# Machine-learning estimates

With ML-HSE, we obtain for a-AsTeSe (atomic ratio As:Te:Se = 33:52:15) (remark: a learned potential made the glass) an estimated gap without tail states of 1.43 eV.
With ML-r²SCAN+D3, we obtain for a-GeSiSbSeS (atomic ratio Ge:Si:Sb:Se:S = 14:26:16:8:36) (remark: a learned potential made the glass) an estimated gap without tail states of 1.62 eV.
With ML-HSE, we obtain for a-Si22.5Ta8.2Mg2O67.4 (remark: a learned potential made the glass) an estimated gap with tail states of 5.02 eV.
With ML-r²SCAN, we obtain for a-Ge31.1Sc2.7O66.2 (remark: a learned potential made the glass) an estimated gap with tail states of 3.72 eV.